# ML estimates for materials that may not exist

## LaRh2SnGe (space group P4/nmm)
ML-r2SCAN results
volume-specific absorption cross-section σ_abs/V of a small sphere in H₂O (400–700 nm): 19.8 μm²/μm³